Output of a DFT surrogate for materials that may not exist (not simulated directly):

With ML-r2SCAN+rVV10, we obtain for I41md TaAs(001) on P-3m1 CaMg2Bi2(10-11) a shortest distance across of 2.8 Å.
Calculations on a P63/mmc Zr(10-11)/P4mm BaTiO3(100) junction with ML-r2SCAN+rVV10 yield a shortest distance across of 2.1 Å.
With ML-r2SCAN+rVV10, we obtain for a F-43m SiC(110)/Pm-3m HoMg(110) junction, fit 2 a shortest distance across of 2.3 Å.
With ML-r2SCAN+rVV10, we obtain for a P-3m1 SiTe2(0001)/R-3m SnSb2Te4(0001) junction a shortest distance across of 3.7 Å.
Calculations on an I4/mmm TaNi2(001)/Pm-3m KTaO3(100) junction with ML-r2SCAN+rVV10 yield a shortest distance across of 1.9 Å.
With ML-r2SCAN+rVV10, we obtain for a Pa-3 PtP2(110)/R-3m CdCN2(11-20) junction a shortest distance across of 1.8 Å.
With ML-r2SCAN+rVV10, we obtain for a P-3m1 La2O3(0001)/I4/mmm CaO2(001) junction a shortest distance across of 2.3 Å.
Calculations on a Pm-3m LaSn3(100)/C2/c SrSiO3(11-1) junction with ML-r2SCAN+rVV10 yield a shortest distance across of 2.3 Å.
Calculations on Pm-3m BaZrO3(100) on F-43m ZnS(111)A, fit 3 with ML-r2SCAN+rVV10 yield a shortest distance across of 2.0 Å.
Calculations on a Fm-3m Al(111)/Pnnm PtO2(110) junction with ML-r2SCAN+rVV10 yield a shortest distance across of 1.8 Å.
Calculations on a Fm-3m Pt(111)/R-3m Bi(01-12) junction, fit 2 with ML-r2SCAN+rVV10 yield a shortest distance across of 2.7 Å.
Calculations on an I4/mmm ZrAl3(101)/P63/mmc MoSe2(0001) junction, fit 2 with ML-r2SCAN+rVV10 yield a shortest distance across of 2.6 Å.
Calculations on a Fdd2 Au2O3(100)/R3m BaTiO3(11-20) junction with ML-r2SCAN+rVV10 yield a shortest distance across of 2.0 Å.
With ML-r2SCAN+rVV10, we obtain for a R-3m TlBiS2(10-14)/P4/mmm FePt(101) junction a shortest distance across of 2.3 Å.
With ML-r2SCAN+rVV10, we obtain for a Fm-3m HoAs(100)/Pm-3m YZn(110) junction a shortest distance across of 2.7 Å.
Calculations on Fm-3m Ca(111) on Ia-3 Y2O3(110) with ML-r2SCAN+rVV10 yield a shortest distance across of 2.2 Å.